To the reader: each result here is what a machine-learned model estimates the named functional would give, not a calculation or measurement. Some random noise has been added.

For one vanadium atom in an interstitial position at the interface of Si(001) with an overlayer of amorphous Ga0.9Al0.1O1.5 (remark: an idealized interface; a learned potential made the glass), the ML-estimated r2SCAN segregation energy (energy change on moving the dopant from inside the semiconductor to its most stable interface site) is about 0.2 eV.
Applied to the V4As3/Si(111) interface with a single Fe interstitial (remark: an idealized interface), ML-estimated r2SCAN gives the energy of segregation (dopant at the optimal interface site minus dopant in the semiconductor) as -2.0 eV.
Note on a single vanadium interstitial at the Ru/Si(110) interface (remark: an idealized interface): bulk-to-interface transfer energy (dopant energy at the best interface site minus that in the semiconductor) with ML-estimated r2SCAN is -2.4 eV.
The ML-estimated r2SCAN number for the minimum segregation energy (interface minus semiconductor interior, at the most favourable site) of the MoAl5 (relaxed from COD 1522874)/Si(111) interface with one Ru atom in an interstitial position (remark: an idealized interface) is -3.2 eV.
In ML-estimated r2SCAN, the segregation energy per dopant atom associated with an interstitial N atom placed at the WC-on-Si(001) interface (remark: an idealized interface) is -1.77 eV.
For the Ti2Ga3/Si(111) heterointerface hosting the Pd_i defect (remark: an idealized interface), the ML-estimated r2SCAN best-site segregation energy (interface minus semiconductor interior) is -2.11 eV.
The ML-estimated r2SCAN segregation energy (final minus initial energy as the dopant leaves the semiconductor interior for the best interface site) for an extra Li atom between lattice sites at the interface of Si(001) with an overlayer of amorphous Ba0.8La0.2O1.1 (remark: an idealized interface; a learned potential made the glass) is -0.50 eV.
When Sb occupying one Si site in the interfacial region of Cr (bcc)/SiGe(001) (remark: an idealized interface) is treated with ML-estimated r2SCAN, the minimum segregation energy (interface minus semiconductor interior, at the most favourable site) is -0.6 eV.
As for the Ge_Si substitutional defect at the boundary between Si(111) and a film of CuAl (remark: an idealized interface), the segregation energy (minimum dopant energy over interface sites minus its energy within the semiconductor) with ML-estimated r2SCAN comes out at 0.21 eV.
At the ML-estimated r2SCAN level, the segregation energy (dopant energy at the best interface site minus that inside the semiconductor) for O at an interstitial site at the plane of contact between LaRu2 (relaxed from COD 1523459) and Ge(001) (remark: an idealized interface) is about -2.6 eV.
Modelling an extra Pd atom between lattice sites at the buried interface of Re-covered Ge(110) (remark: an idealized interface) with ML-estimated r2SCAN, one finds that the interfacial segregation energy (energy at the preferred interface site, taking the semiconductor interior as zero) is -2.4 eV.
For the best-site segregation energy of the Mo interstitial sitting between the PdGe (MnP type) film and the Ge(001) surface (remark: an idealized interface), ML-estimated r2SCAN yields -2.4 eV.
System: interstitial Al placed at the ErAu (relaxed from COD 1510124)-on-SiGe(110) interface (remark: an idealized interface); functional: ML-estimated r2SCAN; solute segregation energy (energy with the dopant at its preferred interface site less that with it in the semiconductor): -3.57 eV.
System: interstitial Pt at the interface of WN on Si(110) (remark: an idealized interface); functional: ML-estimated r2SCAN; dopant segregation energy (best interface site relative to the semiconductor interior, negative if the interface is preferred): -1.12 eV.
The table lists the ML-estimated r2SCAN segregation energy (final minus initial energy as the dopant leaves the semiconductor interior for the best interface site) for the O interstitial at an interface site in the Ca/Si(111) stack (remark: an idealized interface) as -1.7 eV.
ML-estimated r2SCAN predicts the segregation energy per atom (most stable interface position minus a position inside the semiconductor) for substitutional Te at an interface site in the Zr2Cu (relaxed from COD 1524981)/Si(001) stack (remark: an idealized interface) to be -2.2 eV.
For an interface between Pd2Si and SiGe(110) containing an extra N atom between lattice sites (remark: an idealized interface), we find the ML-estimated r2SCAN bulk-to-interface segregation energy to be -0.89 eV.
The value we adopt for the ML-estimated r2SCAN segregation energy (final minus initial energy as the dopant leaves the semiconductor interior for the best interface site) of one Hf atom in an interstitial position at an interface site in the SrSi/Ge(001) stack (remark: an idealized interface) is -2.12 eV.
